Properties predicted by machine learning for real and hypothetical materials (not first-principles results):

ML-r²SCAN and r²SCAN+rVV10 run on Rb2NiSe2 (Immm) finished: static permittivity = 8.0
ML-DFT-r2SCAN run on HoAgS2 (P2_12_12_1, orthorhombic) finished: static permittivity = 16.2
ML-r²SCAN and HSE06 run on Ho2Cu(MoO4)2(TeO3)2 (P-1) finished: static permittivity = 12.9
ML-DFT-r2SCAN run on Mn4V2O9 (P-3c1, trigonal) finished: static permittivity = 25.7
ML-HSEsol run on CsRb3MgF6 (R-3c, rhombohedral) finished: static permittivity = 6.7
ML-DFT-r2SCAN run on BaInIO6 (P312, trigonal) finished: static permittivity = 9.2
ML-DFT-HSE06 run on CaYGaO4 (Pnma) finished: static permittivity = 10.2
ML-r²SCAN+rVV10 run on Cs3Li2MgPSeS (Pmn2_1, orthorhombic) finished: static permittivity = 10.4
ML-DFT-r2SCAN run on V2PN3O3 (P-1, triclinic) finished: static permittivity = 19.8
ML-DFT-r2SCAN run on Ca5GeP2 (Pbcm, orthorhombic) finished: static permittivity = 21.5
ML-PBEsol+U run on Pb2V2O7 (P31m, trigonal) finished: static permittivity = 32.0
ML-r²SCAN and r²SCAN+rVV10 run on KTlPb8Cl2O8 (P2/c, monoclinic) finished: static permittivity = 16.8
ML-r²SCAN+U and HSE06 run on TeSi2O6 (C2/c, monoclinic) finished: static permittivity = 8.6
ML-DFT-r2SCAN run on NdTbTlAlO6 (P-1, triclinic) finished: static permittivity = 23.1
ML-DFT-r2SCAN run on HfTiO4 (I4/mcm) finished: static permittivity = 35.5
ML-r²SCAN+U run on Tl6FeHg3F21 (P31c, trigonal) finished: static permittivity = 13.2
ML-r²SCAN+U and HSE06 run on BaScMn2CuF12 (C2/c) finished: static permittivity = 9.3
ML-r²SCAN+rVV10 and PBEsol+U run on RbPrTe4 (P4/nbm, tetragonal) finished: static permittivity = 13.1
ML-r²SCAN, with HSE06's ε∞ run on SrCa7Zn8O16 (Cm) finished: static permittivity = 14.3
ML-DFT-r2SCAN run on BaTiF6 (R-3) finished: static permittivity = 10.6
ML-DFT-HSE06 run on layered hexagonal MgMoN2 finished: static permittivity = 14.9
ML-r²SCAN and HSE06 run on BaCaCuO3 (C2/m) finished: static permittivity = 13.9
ML-DFT-r2SCAN run on Na3La8Zr6Al3O30 (Pna2_1, orthorhombic) finished: static permittivity = 27.2
ML-DFT-r2SCAN run on Ag2AuNpO6 (C2/m, monoclinic) finished: static permittivity = 15.0